The accepted ML-estimated Debye temperature of Zr2NC is 586 K.